Estimates for ideal, clean interfaces

## rhombohedral AgScO2(01-12)/cubic RbCl(100) interface
ML-r²SCAN+rVV10 results
work of separation: 0.46 J/m²

## hexagonal Ta3AlC2(0001)/hexagonal BaAgSb(0001) interface
ML-r²SCAN+rVV10 results
remark: this method failed a lab check: work of separation
work of separation: 0.78 J/m²

## orthorhombic Pd3Te2(110)/orthorhombic Cs2S3(110) interface
ML-r²SCAN+rVV10 results
remark: this method failed a lab check: work of separation
work of separation: 0.59 J/m²

## tetragonal Th2N2Te(103)/orthorhombic RbO(011) interface
ML-r²SCAN+rVV10 results
work of separation: 0.54 J/m²

## tetragonal V3B2(110)/cubic CoSi(111) interface
ML-r²SCAN+rVV10 results
work of separation: 5.03 J/m²

## orthorhombic YGe(010)/cubic Ge(110) interface
ML-r²SCAN+rVV10 results
remark: this method failed a lab check: work of separation
work of separation: 1.99 J/m²

## cubic CoSi2(111)/hexagonal ZrNi3(10-10) interface
ML-r²SCAN+rVV10 results
work of separation: 4.19 J/m²

## rhombohedral RbTmO2(10-14)/trigonal AgScSe2(10-10) interface
ML-r²SCAN+rVV10 results
work of separation: 0.62 J/m²

## hexagonal Re(0001)/cubic SrTl(111) interface
ML-r²SCAN+rVV10 results
work of separation: 2.29 J/m²

## Cd(0001) on Sn-ended SrSnO3(010) (orthorhombic perovskite structure)
ML-r²SCAN+rVV10 results
remark: this method failed a lab check: a work of adhesion's change between two substrates
work of separation: 1.06 J/m²

## orthorhombic HfSi2(021)/rhombohedral PdCoO2(01-15) interface
ML-r²SCAN+rVV10 results
work of separation: 3.44 J/m²

## calcium ferrite-type SrIn2O4(001)/tetragonal Bi2O2Se(101) interface
ML-r²SCAN+rVV10 results
work of separation: 0.76 J/m²

## P-3m1 SrMg2N2(0001) on I-42d CuAlS2(101)
ML-r²SCAN+rVV10 results
work of separation: 1.22 J/m²

## cubic Mo3Ga(111)/trigonal TiS2(0001) interface
ML-r²SCAN+rVV10 results
remark: this method failed a lab check: work of separation
work of separation: 2.58 J/m²

## face-centered cubic Pt(100)/hexagonal GdInO3(10-10) interface
ML-r²SCAN+rVV10 results
remark: this method failed a lab check: work of separation
work of separation: 2.08 J/m²

## hexagonal ScTe(10-10)/cubic HgF2(111) interface
ML-r²SCAN+rVV10 results
remark: this method failed a lab check: work of separation
work of separation: 1.86 J/m²

## orthorhombic Fe3C(010)/hexagonal Ta2AlC(0001) interface
ML-r²SCAN+rVV10 results
work of separation: 5.1 J/m²

## rutile-type SiO2(100)/Co(0001) interface
ML-r²SCAN+rVV10 results
remark: this method failed a lab check: a work of adhesion's change between two substrates
work of separation: 0.64 J/m²

## cubic AcH2(110)/rhombohedral NaInSe2(10-14) interface
ML-r²SCAN+rVV10 results
remark: this method failed a lab check: work of separation
work of separation: 1.4 J/m²

## orthorhombic FeB(001)/hexagonal SrAg5(10-10) interface
ML-r²SCAN+rVV10 results
work of separation: 2.07 J/m²

## I41/amd Sn(110) on Pm-3m ZrRh3(100)
ML-r²SCAN+rVV10 results
work of separation: 3.65 J/m²

## orthorhombic Nb5B6(010)/orthorhombic CaTi2O4(010) interface
ML-r²SCAN+rVV10 results
work of separation: 3.91 J/m²

## orthorhombic CuTe(001)/monoclinic HfZrO4(001) [ferroelectric hafnia (100)] interface
ML-r²SCAN+rVV10 results
remark: this method failed a lab check: work of separation
work of separation: 0.31 J/m²

## orthorhombic PtSi(100)/orthorhombic Li2PdO2(011) interface
ML-r²SCAN+rVV10 results
remark: this method failed a lab check: work of separation
work of separation: 1.61 J/m²